Estimates for ideal, clean interfaces

| Formula | Method | Remark | Result |
|---|---|---|---|
| interface between CuAu (101) and MoC (10−11) | ML-r2SCAN+rVV10 | this method has passed no lab check, and failed one on pairs that react | ideal work of separation (W_sep) 2.84 J m⁻² |
| cubic BAs (100)/tetragonal AuI (001) interface | ML-r2SCAN+rVV10 | - | separation work 0.34 J m⁻² |
| cubic TiN (100)/tetragonal Cu2ZnSiTe4 (103) interface | ML-r2SCAN+rVV10 | this method failed a lab check: work of separation | separation work 0.79 J m⁻² |
| orthorhombic Pd3B (110)/cubic AlSb (110) interface | ML-r2SCAN+rVV10 | this method failed a lab check: work of separation | separation work 1.95 J m⁻² |
| orthorhombic Sn2S3 (001)/tetragonal CdAs2 (110) interface | ML-r2SCAN+rVV10 | - | separation work 0.58 J m⁻² |
| interface between Na (110) and Ta-ended Ta2N (10−11) | ML-r2SCAN+rVV10 | this method has passed no lab check, and failed one on pairs that react | ideal work of separation (W_sep) 1.59 J m⁻² |
| monoclinic TaAs2 (20-1)/tetragonal Nb5Se4 (110) interface | ML-r2SCAN+rVV10 | - | separation work 1.73 J m⁻² |
| cubic Al (100)/tetragonal ZnSnSb2 (100) interface | ML-r2SCAN+rVV10 | this method failed a lab check: work of separation | separation work 0.93 J m⁻² |
| orthorhombic SrSnO3 (010)/cubic MgSe (100) interface | ML-r2SCAN+rVV10 | - | separation work 1.47 J m⁻² |
| orthorhombic ZrPtGe (100)/tetragonal HfH2 (112) interface | ML-r2SCAN+rVV10 | - | separation work 2.79 J m⁻² |
| cubic CoSi (111)/rhombohedral Pt2Te3 (0001) interface | ML-r2SCAN+rVV10 | - | separation work 1.66 J m⁻² |
| cubic NiSi2 (111)/tetragonal BaTiO3 (100) interface | ML-r2SCAN+rVV10 | this method failed a lab check: work of separation | separation work 1.34 J m⁻² |
| P6/mmm TaB2(0001) on I-42d CuInS2(101) | ML-r2SCAN+rVV10 | this method failed a lab check: work of separation | separation work 3.19 J m⁻² |
| cubic YbHg (100)/cubic Cu (111) interface | ML-r2SCAN+rVV10 | - | separation work 2.61 J m⁻² |
| cubic CuS2 (100)/tetragonal Cs2HgO2 (101) interface | ML-r2SCAN+rVV10 | this method failed a lab check: work of separation | separation work 0.3 J m⁻² |
| Fm-3m Au(100) on Fm-3m Co2FeAl(110) | ML-r2SCAN+rVV10 | - | separation work 3.35 J m⁻² |